Machine-learning estimates, not calculations

According to ML-predicted HSE06, a single Sr atom replacing Hf directly beside substitutional P on the O site in ferroelectric orthorhombic HfO2 (remark: shallow levels aren't counted) has a +3/+1 level relative to the VBM of 2.47 eV. At the ML-estimated HSE06 level, the Ge-on-Si substitution directly beside I occupying one C site in 3C-SiC (remark: shallow levels aren't counted) shows a thermodynamic +3/+2 level above the valence band of 1.49 eV.